We used a machine-learned model to estimate what the named method would give for every value below; these are not calculations or measurements. Some random noise has been added.

Estimated relaxed separation work for Ta(110) on ZrO2(101) (tetragonal zirconia type) with C at an areal density of 10.3 nm^-2 between them (remark: this method failed a lab check: a work of adhesion's change between two substrates) (ML-r2SCAN+rVV10): 0.45 J m⁻².
For Pd(001) on rutile-structured SnO2(110) with Mg impurities at 5.8e14 cm⁻² between them (remark: not checked against measurements), the ML-r2SCAN relaxed interfacial work of separation is about 1.81 J m⁻².
Within ML-r2SCAN, the relaxed separation work (lower of the values for leaving the impurity on the film or on the substrate) for the Au(001)/rock salt-structured NaCl(001) interface after the addition of 7.7e14 atoms/cm² of Cl (remark: not checked against measurements) comes to 0.05 J m⁻².
With exchange and correlation described by ML-r2SCAN, the relaxed work of separation (impurity left on the energetically preferred surface) for a film of Ag(111) on matlockite-structured LaOBr(001) with 12.8 atoms of O per square nanometre at the interface (remark: not checked against measurements) is 0.03 J m⁻².
Going by ML-r2SCAN, the relaxed interfacial work of separation for Ba(110)/TaN-ended ε-Fe2N-structured Ta2N(10-11) with Cl at an areal density of 7.8 nm^-2 between film and substrate (remark: not checked against measurements) should be about 0.83 J m⁻².
What does ML-r2SCAN+rVV10 give for the relaxed work of separation of the interface between Mg(0001) and anti-rutile-structured Ti2N(111) containing S at a coverage of 1.21 ML (remark: this method has passed no lab check, and failed one on pairs that react)? about 2.4 J m⁻².
For Mg(0001) on rock salt-structured TiN(001) with 1.2e15 Mn atoms per square centimetre trapped beneath the film (remark: this method has passed no lab check, and failed one on pairs that react), ML-r2SCAN+rVV10 gives the separation energy per unit area (after relaxation, impurity kept on the side that minimizes the energy) as 2.8 J m⁻².
Note that the ML-r2SCAN+rVV10 interfacial work of separation (both surfaces relaxed, impurity retained by the one that binds it more strongly) for the Al(001)/ZrO2(100) (polar orthorhombic hafnia type) interface after the addition of Cl at a dose of 1.3e15 cm^-2 (remark: this method failed a lab check: a work of adhesion's change between two substrates) is about 0.9 J m⁻².
In the case of the In(101)/rock salt-structured HfN(001) junction incorporating F at a coverage of 3/4 ML (remark: this method has passed no lab check, and failed one on pairs that react), the interfacial work of separation from ML-r2SCAN+rVV10 is about 1.1 J m⁻².
The ML-r2SCAN result for the work of separation (relaxed separated slabs minus the joined interface, per unit area, with the impurity on its preferred side) of the Pd(001)/ζ-Fe2N-structured W2C(111) interface after the addition of O at 2/3 monolayer coverage (remark: not checked against measurements) is 1.0 J m⁻².
The ML-r2SCAN+rVV10 number for the interfacial work of separation (both surfaces relaxed, impurity retained by the one that binds it more strongly) of an interface holding P impurities at 5.7e14 cm⁻² between Nb(110) and FeB-structured HfSi(210) (remark: this method has passed no lab check, and failed one on pairs that react) is 2.6 J m⁻².
Method: ML-r2SCAN; property: relaxed adhesion energy (work per area to split the interface, minimized over which surface keeps the impurity); structure: the W(110)/rock salt-structured TiC(001) boundary decorated with 9.5e14 C atoms per square centimetre (remark: not checked against measurements); value: 3.4 J m⁻².
At the ML-r2SCAN level, the work of separation for Ta(110) bonded to N-ended ε-Fe2N-structured Ta2N(-12-11) with 4.9 C atoms per square nanometre in between (remark: not checked against measurements) is 4.1 J m⁻².
With exchange and correlation described by ML-r2SCAN+rVV10, the separation energy per unit area (after relaxation, impurity kept on the side that minimizes the energy) for the Cu3Au(111)/ZrO2(101) (tetragonal zirconia type) junction incorporating F at 0.40 monolayer coverage (remark: this method failed a lab check: a work of adhesion's change between two substrates) is about 1.3 J m⁻².
The value we adopt for the ML-r2SCAN+rVV10 interfacial work of separation of Pd(111) on wurtzite-structured ZnO(10-10) with 0.20 ML of S where the two meet (remark: this method failed a lab check: a work of adhesion's change between two substrates) is about 0.95 J m⁻².
